# Predictions of a model fitted to DFT (not simulated directly)

According to ML-r2SCAN, CoSb2Tb in No. 12 has a minimum unscreened plasma frequency of 1.7 eV.

At the ML-r2SCAN level, Al12AuSc16 in No. 8 shows a minimum unscreened plasma frequency of 1.2 eV.

At the ML-r2SCAN level, Y4LaIn3 in R-3m shows a minimum unscreened plasma frequency of 2.0 eV.

At the ML-r²SCAN+rVV10 level, BHf2 in No. 164 shows a minimum unscreened plasma frequency of 3.1 eV.

According to ML-r2SCAN, Ni2PtRhW in No. 11 has a minimum unscreened plasma frequency of 2.3 eV.

At the ML-r2SCAN level, Al2CaY2 in No. 99 shows a minimum unscreened plasma frequency of 1.6 eV.

At the ML-r2SCAN level, GaNiSc in No. 189 shows a minimum unscreened plasma frequency of 3.3 eV.

At the ML-r2SCAN level, Au4Te2Zn in No. 55 shows a minimum unscreened plasma frequency of 1.8 eV.

According to ML-r2SCAN, AuMg16Zn12 in No. 8 has a minimum unscreened plasma frequency of 4.2 eV.

According to ML-r2SCAN, La4Pt12Rh3Au3 in P63/mmc has a minimum unscreened plasma frequency of 2.1 eV.

At the ML-r2SCAN level, Al3Fe16W3Zr2 in No. 4 shows a minimum unscreened plasma frequency of 1.8 eV.

According to ML-r2SCAN, La9Sn3Li2 in P-3m1 has a minimum unscreened plasma frequency of 2.1 eV.